Compound & Method & Remark & Result \\
\hline
junction between Sr$_{0.5}$Ca$_{0.5}$TiO$_3$ and KTaO$_3$ (substrate: BaTiO$_3$(001)) & an ML model of a dielectric-dependent hybrid + spin-orbit coupling & this method failed a lab check & valence-band offset (Sr$_{0.5}$Ca$_{0.5}$TiO$_3$ minus KTaO$_3$) 0.36 eV \\
junction between YInO$_3$ and K$_{0.5}$Na$_{0.5}$Ta$_{0.25}$Nb$_{0.75}$O$_3$ (substrate: Y$_{0.5}$Bi$_{0.5}$Ga$_{0.75}$Lu$_{0.25}$O$_3$(001)) & an ML model of a dielectric-dependent hybrid + spin-orbit coupling & this method failed a lab check & valence-band offset (YInO$_3$ minus K$_{0.5}$Na$_{0.5}$Ta$_{0.25}$Nb$_{0.75}$O$_3$) 0.20 eV \\
BiScO3/YScO3 on SrTiO3(001) & an ML model of a dielectric-dependent hybrid + spin-orbit coupling & this method failed a lab check & valence-band offset (BiScO$_3$ minus YScO$_3$) 0.98 eV \\
junction between β-Al$_{1.25}$In$_{0.25}$Ga$_{0.5}$O$_3$ and β-(Al$_{0.375}$Ga$_{0.625}$)$_2$O$_3$ (substrate: β-Al$_{1.25}$Ga$_{0.75}$O$_3$(010)) & an ML model of a dielectric-dependent hybrid + spin-orbit coupling & this method failed a lab check & valence-band offset (β-Al$_{1.25}$In$_{0.25}$Ga$_{0.5}$O$_3$ minus β-Al$_{0.75}$Ga$_{1.25}$O$_3$) -0.14 eV \\
junction between La$_{0.5}$Bi$_{0.5}$ScO$_3$ and BaSnO$_3$ (substrate: BaSnO$_3$(001)) & an ML model of a dielectric-dependent hybrid + spin-orbit coupling & this method failed a lab check & valence-band offset (La$_{0.5}$Bi$_{0.5}$ScO$_3$ minus BaSnO$_3$) 1.23 eV \\
junction between β-(Al$_{0.375}$Ga$_{0.625}$)$_2$O$_3$ and β-(Al$_{0.75}$Ga$_{0.25}$)$_2$O$_3$ (substrate: β-AlGaO$_3$(010)) & an ML model of a dielectric-dependent hybrid + spin-orbit coupling & this method failed a lab check & valence-band offset (β-Al$_{0.75}$Ga$_{1.25}$O$_3$ minus β-Al$_{1.5}$Ga$_{0.5}$O$_3$) 0.16 eV \\
junction between PbZrO$_3$ and BaSn$_{0.25}$Ti$_{0.75}$O$_3$ (substrate: SrTiO$_3$(001)) & an ML model of a dielectric-dependent hybrid + spin-orbit coupling & this method failed a lab check & valence-band offset (PbZrO$_3$ minus BaSn$_{0.25}$Ti$_{0.75}$O$_3$) 0.99 eV \\
junction between β-(In$_{0.125}$Ga$_{0.875}$)$_2$O$_3$ and β-Al$_{0.25}$In$_{0.25}$Ga$_{1.5}$O$_3$ (substrate: β-Al$_{0.25}$In$_{0.5}$Ga$_{1.25}$O$_3$(001)) & an ML model of a dielectric-dependent hybrid + spin-orbit coupling & this method failed a lab check & valence-band offset (β-In$_{0.25}$Ga$_{1.75}$O$_3$ minus β-Al$_{0.25}$In$_{0.25}$Ga$_{1.5}$O$_3$) -0.03 eV \\
Sr0.5Pb0.5Zr0.75Hf0.25O3/PbTiO3 on AgTaO3(001) & an ML model of a dielectric-dependent hybrid + spin-orbit coupling & this method failed a lab check & valence-band offset (Sr$_{0.5}$Pb$_{0.5}$Zr$_{0.75}$Hf$_{0.25}$O$_3$ minus PbTiO$_3$) -0.13 eV \\
junction between Ca$_{0.5}$Pb$_{0.5}$Hf$_{0.25}$Sn$_{0.75}$O$_3$ and AgTa$_{0.75}$Nb$_{0.25}$O$_3$ (substrate: La$_{0.5}$Bi$_{0.5}$ScO$_3$(001)) & an ML model of a dielectric-dependent hybrid + spin-orbit coupling & this method failed a lab check & valence-band offset (Ca$_{0.5}$Pb$_{0.5}$Hf$_{0.25}$Sn$_{0.75}$O$_3$ minus AgTa$_{0.75}$Nb$_{0.25}$O$_3$) 0.11 eV \\
junction between Ba$_{0.5}$Sr$_{0.5}$Hf$_{0.5}$Ti$_{0.5}$O$_3$ and BaTiO$_3$ (substrate: NaNbO$_3$(001)) & an ML model of a dielectric-dependent hybrid + spin-orbit coupling & this method failed a lab check & valence-band offset (Ba$_{0.5}$Sr$_{0.5}$Hf$_{0.5}$Ti$_{0.5}$O$_3$ minus BaTiO$_3$) -0.52 eV \\
Ba0.5Ca0.5HfO3/LaAl0.5Sc0.5O3 on Sr0.5Pb0.5Zr0.25Sn0.75O3(001) & an ML model of a dielectric-dependent hybrid + spin-orbit coupling & this method failed a lab check & valence-band offset (Ba$_{0.5}$Ca$_{0.5}$HfO$_3$ minus LaAl$_{0.5}$Sc$_{0.5}$O$_3$) -0.56 eV \\
junction between Ba$_{0.5}$Pb$_{0.5}$TiO$_3$ and CaSnO$_3$ (substrate: BaHf$_{0.25}$Ti$_{0.75}$O$_3$(001)) & an ML model of a dielectric-dependent hybrid + spin-orbit coupling & this method failed a lab check & valence-band offset (Ba$_{0.5}$Pb$_{0.5}$TiO$_3$ minus CaSnO$_3$) 1.61 eV \\
junction between SrHf$_{0.5}$Ti$_{0.5}$O$_3$ and BaSn$_{0.5}$Ge$_{0.5}$O$_3$ (substrate: La$_{0.5}$Bi$_{0.5}$ScO$_3$(001)) & an ML model of a dielectric-dependent hybrid + spin-orbit coupling & this method failed a lab check & valence-band offset (SrHf$_{0.5}$Ti$_{0.5}$O$_3$ minus BaSn$_{0.5}$Ge$_{0.5}$O$_3$) -0.02 eV \\
Sr0.5Ca0.5SnO3/Ba0.5Ca0.5SnO3 on PbSnO3(001) & an ML model of a dielectric-dependent hybrid + spin-orbit coupling & this method failed a lab check & valence-band offset (Sr$_{0.5}$Ca$_{0.5}$SnO$_3$ minus Ba$_{0.5}$Ca$_{0.5}$SnO$_3$) 0.00 eV \\
junction between β-(Al$_{0.25}$Ga$_{0.75}$)$_2$O$_3$ and β-(Al$_{0.75}$In$_{0.25}$)$_2$O$_3$ (substrate: β-Al$_{0.75}$Ga$_{1.25}$O$_3$(010)) & an ML model of a dielectric-dependent hybrid + spin-orbit coupling & this method failed a lab check & valence-band offset (β-Al$_{0.5}$Ga$_{1.5}$O$_3$ minus β-Al$_{1.5}$In$_{0.5}$O$_3$) 0.30 eV \\